Neural-network predictions for possibly hypothetical materials (not first-principles results).

[ML-r2SCAN meta-GGA] LaMgZn₂AgPd (space group P3m1): bulk modulus B_0 = 74 GPa